Within ML-HSE06 with spin–orbit coupling, the AlAs/GaAsP (P content 62.5%) heterojunction on a (001) GaAs substrate (remark: this method failed a lab check) is found to have a hole barrier from the first layer into the second of -0.41 eV.
Within ML-r²SCAN with HSE06 band edges, substitutional O on the As site (O_As) in AlGa7As8 [F-43m] (at the allowed chemical potentials that minimize its formation energy) (remark: further charges may be stable) is found to have a formation energy with Fermi level in mid gap of 3.80 eV.
SrTi6O13 [P-1] was studied in ML-r²SCANh, where its formation energy equals -3.38 eV per atom.
GaAs/AlAs0.375Sb0.625 on GaAs(001) was studied in ML-HSE06 with spin–orbit coupling (remark: this method failed a lab check), where its hole barrier from the first layer into the second equals -0.39 eV.